Sr$_{2}$CaAg$_{2}$TeF$_{6}$ (space group P4/nmm, #129) by ML-r2SCAN shifted to the HSE06 gap → RI at 589 nm 2.09
yttrium niobium oxide YNbO$_{4}$ (space group P2/c, #13), evaluated at temperature T = 300 K by ML-r²SCAN → lattice thermal conductivity κ$_{L}$ for 100 nm grains 5.1 W/m-K
SnSi2Se3S3 (space group P212121) by ML-r2SCAN+rVV10 → Young's modulus 30.1 GPa
calcium yttrium indium carbide CaY$_{9}$In$_{2}$C$_{3}$ (space group P3m1, #156) by ML-r2SCAN+rVV10 → elastic modulus c$_{11}$ 125 GPa